Estimated by a model fitted to DFT

Within surrogate r2SCAN, S migration by the interstitial mechanism in BeO (space group P63mc) (wurtzite, charge 0) is found to have a migration barrier of 0.96 eV. As on Si's site next to interstitial Fe in β-SiC was studied in ML-HSE06, where its binding energy (positive if they attract) (between neutral defects) equals 0 eV. One Ni atom in an interstitial position and the Hf_B substitutional defect side by side in bulk hexagonal BN was studied in ML-estimated HSE06, where its binding energy for Hf_B(+1) + Ni_i(+1) → Hf_B–Ni_i(+2) equals -0.35 eV. A single F atom replacing O immediately neighbouring substitutional P on the Zr site in Hf0.5Zr0.5O2 in hafnia's polar orthorhombic form, with Hf and Zr in alternate (001) planes was studied in ML-HSE06, where its equilibrium binding energy at the host's own trapped hole's level equals 0.14 eV. Within ML-estimated HSE06, the nearest-neighbour pair of Pd on the Si sublattice and Pd occupying one Si site in silicon (remark: shallow levels aren't counted) is found to have an energy of the 0/-1 transition above the valence band top of 0.88 eV. Within estimated HSE06, Al on In's site next to Ca on In's site in InGaZnO4 (space group P2/m) (an ordered alloy) is found to have a defect-pair binding energy for Al_In(0) + Ca_In(+1) → Al_In–Ca_In(+1) of 0.38 eV. A nearest-neighbor pair of tin replacing an indium atom and substitutional chlorine on the phosphorus sublattice in zinc-blende InP (space group F-43m) was studied in surrogate HSE06, where its association energy for Cl_P(+2) + Sn_In(+1) → Cl_P–Sn_In(+3) equals -0.89 eV. The 1NN complex of a vacant S site with Re substituting for W in bulk 2H-WS2 was studied in ML-predicted HSE06, where its charge-conserving binding energy for Re_W(+1) + v_S(0) → Re_W–v_S(+1) equals 0.02 eV. Within surrogate HSE06, Sr on Ge's site next to interstitial C in rutile GeO2 (remark: shallow levels aren't counted) is found to have a transition level above valence band (+2/0) of 2.28 eV. A nearest-neighbor pair of a Cu interstitial and substitutional Fe on the Ga sublattice in wurtzite GaN was studied in surrogate HSE06, where its association energy for Fe_Ga(-1) + Cu_i(+1) → Fe_Ga–Cu_i(0) equals 1.2 eV. The Mn interstitial directly beside Hf at a site normally held by Al in wurtzite AlN was studied in estimated HSE06 (remark: shallow levels aren't counted), where its position of the 0/-1 level above the VBM equals 5.22 eV. A single C atom replacing Al directly beside a single Na interstitial in α-Al2O3 was studied in estimated HSE06, where its stabilization energy of the pair in C_Al(-3) + Na_i(+1) → C_Al–Na_i(-2) equals 2.54 eV. Vanadium interstitial migration in monoclinic hafnia (charge state +5) was studied in ML-estimated hybrid DFT (HSE06), where its migration barrier equals 2.16 eV. Within surrogate HSE06, a complex of a vacancy on the zinc site and interstitial lithium in zincite (ZnO) is found to have a complex binding energy for total charge +1 of 1.16 eV. Within ML-predicted HSE06, Mg at a site normally held by Ti directly beside Si occupying one Ti site in anatase TiO2 (space group I41/amd) is found to have an association energy for Mg_Ti(-2) + Si_Ti(0) → Mg_Ti–Si_Ti(-2) of 0.18 eV. The C_Se-Si_Se pair in 2H-WSe2 was studied in surrogate HSE06 (remark: shallow levels aren't counted), where its transition level above valence band (0/-1) equals 0.72 eV. A complex of interstitial F and a F_i interstitial in cuprite Cu2O was studied in ML-estimated HSE06, where its binding energy (positive if they attract) (between neutral defects) equals 1.9 eV. The Sb_Ge substitutional defect and an interstitial C atom side by side in diamond-cubic Ge (space group Fd-3m) was studied in surrogate HSE06, where its E_B (neutral) equals 0.56 eV. Within surrogate HSE06, the Ge_Ca substitutional defect and the Zn-on-Ca substitution side by side in fluorite CaF2 (remark: shallow levels aren't counted) is found to have a distance of the +3/+2 level below the conduction band of 8.89 eV. Within ML-estimated HSE06, C in place of one As atom paired with interstitial Fe in CuAu-type InGaAs2 (an ordered alloy) is found to have a binding energy when E_F lies at mid-gap of 0.57 eV. Diffusing Si interstitials, q = +2 in SrTiO3 (space group I4/mcm) (tetragonal) was studied in surrogate HSE06, where its energy barrier for diffusion (excluding formation) equals 1.27 eV. Silicon on the indium site beside beryllium on the indium site in bixbyite In2O3 was studied in estimated HSE06 (remark: shallow levels aren't counted), where its thermodynamic +1/0 level above the valence band equals 1.22 eV. W on the Ga sublattice next to Fe occupying one Ga site in β-Ga2O3 was studied in estimated HSE06 (remark: shallow levels aren't counted), where its transition level above valence band (+3/+2) equals 1.67 eV. Within surrogate HSE06, B-site Ge with an adjacent B vacancy [0] in zinc-blende BAs is found to have a long-range migration barrier of 4.03 eV.